Surrogate-model predictions

According to estimated HSE06, a nearest-neighbor pair of interstitial Fe and Ba substituting for Zr in monoclinic ZrO2 has a E_B (neutral) of 4.09 eV.

At the ML-estimated HSE06 level, Sn on W's site next to interstitial Cu in 2H-WSe2 (space group P63/mmc) shows a binding energy at E_F = the conduction band's bottom of 0.76 eV.

According to ML-predicted HSE06, the Ca-on-Zr substitution adjacent to an empty Si lattice site in ZrSiO4 (space group I41/amd) has a binding energy (Fermi level at mid-gap) of -1 eV.

At the ML-predicted HSE06 level, hafnium substituting for boron paired with nitrogen substituting for boron in bulk hexagonal BN shows a binding energy (Fermi level at the valence band's top) of -0.28 eV.

According to ML-HSE06, B on In's site next to Sn on In's site in bixbyite In2O3 (space group Ia-3) has an association energy for B_In(0) + Sn_In(+1) → B_In–Sn_In(+1) of 0.07 eV.

At the ML-estimated HSE06 level, a single Cu interstitial and the Y_Ga substitutional defect side by side in monoclinic Ga2O3 shows a binding energy for E_F pinned at mid-gap of 0.15 eV.

At the ML-estimated HSE06 level, a nearest-neighbor pair of substitutional Sn on the La sublattice and C in place of one La atom in hexagonal La2O3 shows a binding energy (attraction positive) for C_La(-3) + Sn_La(-1) → C_La–Sn_La(-4) of 0.87 eV.

At the ML-HSE06 level, one Al atom in place of a host Si atom as a nearest neighbour of the Cu_Si substitutional defect in diamond cubic Si (space group Fd-3m) shows a binding energy (Fermi level at the valence band's top) of 1.2 eV.

At the ML-HSE06 level, a Si atom occupying a Ga site paired with a Cl interstitial in zinc-blende GaP shows a binding energy with the Fermi level at the conduction band's bottom of 0.67 eV.

At the estimated HSE06 level, gallium on the zinc site paired with a Zn_i interstitial in wurtzite ZnO shows a complex binding energy for total charge +3 of -1.06 eV.

According to ML-predicted HSE06, the first-neighbour pair formed by As on the In sublattice and substitutional Ge on the Zn site in crystalline InGaZnO4, with Ga and Zn ordered in rows has a fixed-charge binding energy for As_In(+2) + Ge_Zn(+2) → As_In–Ge_Zn(+4) of -1.03 eV.

At the estimated HSE06 level, interstitial Be next to interstitial Cu in rock-salt MgO shows a binding energy in the neutral charge state of 0.97 eV.